Estimated by a model fitted to DFT

Calculations on fcc Pt(100) deposited on hexagonal Sr(10-11) with ML-predicted r2SCAN+rVV10 yield an interface separation energy of 3.3 J/m2.
Calculations on cubic LaRu2(100) deposited on monoclinic CuAl(001) with ML-predicted r2SCAN+rVV10 yield an interface separation energy of 3.2 J/m2.
Calculations on β-TeO3(01-12) deposited on rhombohedral MgCN2(01-12) with ML-predicted r2SCAN+rVV10 yield an interface separation energy of 1.3 J/m2.
With ML-predicted r2SCAN+rVV10, we obtain for oP10-CrB4(001) deposited on β-Mo2N(101) an interface separation energy of 5.7 J/m2.